Machine-learning estimates, not calculations

At the ML-estimated r2SCAN+rVV10 level, a film of tetragonal TiGa3(112) on monoclinic Pt3Si(11-1) shows an ideal work of separation of 3.34 J/m². At the ML-estimated r2SCAN+rVV10 level, a film of monoclinic NbTe2(10-1) on orthorhombic ZrSi(001) shows an ideal work of separation of 1.05 J/m². According to ML-estimated r2SCAN+rVV10, a film of tetragonal SrMoO4(001) on tetragonal BiOCl(001) has an ideal work of separation of 0.56 J/m². According to ML-estimated r2SCAN+rVV10, a film of tetragonal FeGa3(001) on cubic MgSe(100) has an ideal work of separation of 0.58 J/m².